Surrogate-model predictions

formula; method; remark; result
orthorhombic yttrium fluoride (010) with a hexagonal thulium(10-11) overlayer; estimated r2SCAN+rVV10; this method failed a lab check: work of separation; ideal work of separation (W_sep) 1.2 J m⁻²
I4/mcm Mo5Si3(110) on C2/m ZnV2O6(10-1); estimated r2SCAN+rVV10; this method failed a lab check: work of separation; ideal work of separation (W_sep) 2 J m⁻²
fcc rhodium(111) with a cubic ScPt₃(100) overlayer; estimated r2SCAN+rVV10; -; ideal work of separation (W_sep) 4.4 J m⁻²
cubic AuZn(110) with a marcasite-type copper diselenide (101) overlayer; estimated r2SCAN+rVV10; -; ideal work of separation (W_sep) 1 J m⁻²
monoclinic zirconia(110) with a rhombohedral Ba₂PCl(0001) overlayer; estimated r2SCAN+rVV10; -; ideal work of separation (W_sep) 0.4 J m⁻²
chalcopyrite zinc tin antimonide (100) with a cubic sodium fluoride (100) overlayer; estimated r2SCAN+rVV10; -; ideal work of separation (W_sep) 0.2 J m⁻²
tetragonal Ir₃Si(001) with a fcc actinium(110) overlayer; estimated r2SCAN+rVV10; -; ideal work of separation (W_sep) 3.6 J m⁻²
tetragonal CoPt(101) with a B2 HoMg(100) overlayer; estimated r2SCAN+rVV10; -; ideal work of separation (W_sep) 3.8 J m⁻²
orthorhombic As₂SO₆(001) with a hexagonal BaAgP(10-12) overlayer; estimated r2SCAN+rVV10; -; ideal work of separation (W_sep) 0.8 J m⁻²
Ta(110) on YPO4(100) (zircon structure); estimated r2SCAN+rVV10; this method failed a lab check: a work of adhesion's change between two substrates; separation work 1.2 J m⁻²
orthorhombic lanthanum scandate (100) with a hexagonal tantalum disilicide (10-10) overlayer; estimated r2SCAN+rVV10; this method failed a lab check: work of separation; ideal work of separation (W_sep) 1.8 J m⁻²
orthorhombic yttrium monosilicide (001) with a L12 VRh₃(100) overlayer; estimated r2SCAN+rVV10; -; ideal work of separation (W_sep) 3.7 J m⁻²
D03 triiron silicide (100) with a tetragonal tantalum phosphide (001) overlayer; estimated r2SCAN+rVV10; -; ideal work of separation (W_sep) 4.9 J m⁻²
rhombohedral bismuth selenide (0001) with a L12 ScRh₃(111) overlayer; estimated r2SCAN+rVV10; this method failed a lab check: work of separation; ideal work of separation (W_sep) 1.6 J m⁻²
hexagonal PtSn(10-10) with a cubic actinium dihydride (111) overlayer; estimated r2SCAN+rVV10; -; ideal work of separation (W_sep) 1.5 J m⁻²
orthorhombic strontium zinc oxide (001) with an indium monoselenide (0001) [P6₃/mmc] overlayer; estimated r2SCAN+rVV10; -; ideal work of separation (W_sep) 0.5 J m⁻²